Estimates, from a fitted model

# ML-estimated θ_D [K]; ML-estimated highest phonon frequency [wavenumbers]
Ta₂O | 370 460
Al₄Zr₄KH₂ | 400 810
Ba₀.₉₂Ni₄Sb₈.₉Sn₃.₁ | 260 210
Co₀.₅₇Fe₀.₄₃Sn | 320 260
Mo₅P₀.₈B₂.₂ | 500 610
LaOBN | 390 1500
Cr₆Sc₄S₁₃ | 370 390
Ir0.6Pt0.4Te2 | 200 190